These calculated values have been blurred a little, so none is exact.

For the (+/0) donor level above the valence band of a fluorine divacancy (V_{F}–V_{F}) in calcium fluoride CaF2 (Fm-3m, no. 225), approximate PBE0 yields 7.6 eV.
Checked the approximate HSE06 (0/−) acceptor level above the valence band for the vacancy–B complex (V_{N}–B_{N}) in hexagonal BN (remark: B_N–v_N(-1) has rearranged away from the named sites) and got about 4.23 eV.
The entry for the Zn–As complex (Zn_{Ga}–As_{N}) in gallium nitride GaN (remark: As_N–Zn_Ga can rearrange into a lower defect) records the approximate HSE06 (+/0) donor level above the valence band as 0.89 eV.
In this work, the (0/−) acceptor level above the valence band for a complex of the H interstitial and substitutional vanadium on the Si site in 4H-CSi (P63mc, no. 186) at the approximate HSE06 level is 2.30 eV.
For the P–C complex (P_{Si}–C_{Si}) in beta-N4Si3, we find the approximate PBE0 (+/0) donor level above the valence band to be about 3.5 eV.
According to approximate HSE06, the (2−/3−) triple acceptor level above the valence band for the La–C complex (La_{Hf}–C_{O}) in polar orthorhombic HfO2 (Pca21, no. 29) equals 3.92 eV.
The short answer is that the approximate r²SCAN (+/0) donor level above the valence band for the F–Al complex (F_{i}–Al_{Zn}) in indium gallium zinc oxide InGaZnO4 (P2/m, no. 10, an ordered alloy) (remark: the host may rearrange around Al_Zn–F_i(+1)) is about 0.2 eV.
At the approximate PBE0 level, the (0/2−) transition level above the valence band for the Zn–Mg complex (Zn_{In}–Mg_{In}) in bixbyite In2O3 (Ia-3, no. 206) is about 2.34 eV.
Our approximate HSE06 estimate of the (−/3−) transition level above the valence band for substitutional F on the O site in α-BeO (remark: some electrons of F_O(-3) may be the host's own) is about 9.07 eV.
According to approximate HSE06, the (2+/+) double donor level above the valence band for the In–Al complex (In_{Sn}–Al_{Sn}) in rutile O2Sn (remark: Al_Sn–In_Sn(+2) can rearrange into a lower defect; the host may rearrange around Al_Sn–In_Sn(+2); the host may rearrange around Al_Sn–In_Sn(+1)) equals about 0.52 eV.
Note on a vacancy of O next to a vacancy of O in Si2N2O (Cmc21): (2+/0) transition level above the valence band with approximate r²SCAN is 0.9 eV.
This section concerns the N–Al complex (N_{O}–Al_{La}) in hexagonal La2O3, whose (2+/−) transition level above the valence band in approximate r²SCAN is about 1.49 eV.
According to approximate r²SCAN, the (2+/+) double donor level above the valence band for the H–Ag complex (H_{i}–Ag_{Si}) in Si (remark: at or just beyond a band edge in HSE06) equals about 0.0 eV.
Based on approximate HSE06, the (+/0) donor level above the valence band for C on Si's site next to F on C's site in 4H-SiC (P63mc) is estimated at about 1.91 eV.
